compound & symmetry & functional & average volume per atom [Å^3/atom] \\
\hline
ZnZr4N3 & P63/mmc & ML-r2SCAN meta-GGA & 14.2 \\